Estimated by a model fitted to DFT

Formula  Symmetry  Case  Method  Remark  Result
wurtzite zinc oxide  P63mc  V_Zn-Y_Zn complex  surrogate HSE  -  binding energy (positive if they attract) (between neutral defects) 2.74 eV
2H-WSe2  P63/mmc  vacancy of Se next to interstitial vanadium (V, which isn't a vacancy)  ML-HSE  shallow levels aren't counted  transition level above valence band (+2/+1) 0.02 eV
zinc blende boron arsenide  -  interstitial calcium diffusion, doubly positive  ML-r²SCAN  -  migration barrier 2.02 eV
CuAu-I ordered InGaAs2  P-4m2  Sn_In-Ba_Ga complex, ordered arrangement of the alloy atoms  ML-predicted HSE  shallow levels aren't counted  transition level below conduction band (+1/0) 0.56 eV
4H-SiC  P63mc  Al on C's site next to interstitial Ni  ML-HSE  shallow levels aren't counted  transition level above valence band (+1/0) 1.25 eV
bixbyite yttrium oxide  -  interstitial vanadium diffusion, triply positive  ML-HSE  -  migration barrier 2.03 eV
zinc-blende GaAs  F-43m  N on As's site next to W on Ga's site  ML-HSE  -  binding energy (positive if they attract) (N_As(0) + W_Ga(-1) → N_As–W_Ga(-1)) 0.64 eV
zinc blende ZnSe  F-43m  H_i-Hf_Zn complex  estimated HSE  shallow levels aren't counted  transition level above valence band (+3/+1) 0.66 eV